Learned estimates of DFT results for possibly hypothetical materials (not simulated directly):

Crystal; Symmetry; System; Method; Result
Ta3Nb2Ru; Imma; Nb migration by the interstitial mechanism, path: the easiest; ML-r2SCAN on a learned potential's paths; migration barrier 0.29 eV
B₁₄Se₅; Cmcm, orthorhombic; -; ML-r2SCAN+rVV10; formation energy -0.17 eV/atom
Ni₃O₈Zn₂; C2/m, monoclinic; (110) surface, from the bulk band edges; ML-HSE06; ionization potential 8.10 eV
Br₂ClInSn; Imm2, orthorhombic; -; ML-HSE06+D3; predicted band gap 1.41 eV
Hf2RhPd5; Cmcm; -; ML-r2SCAN; formation energy -0.79 eV/atom
Ba3MnAmS6; P-4m2; -; ML-r2SCAN+rVV10; predicted band gap 0.00 eV
amorphous Si30Sc26Sr24Mg20 oxide; -; -; an ML model of a learned potential; density 3.48 g/cm³
PtSnZr₆; Pm-3, cubic; (321) surface; ML-r2SCAN; surface energy 1.77 J/m2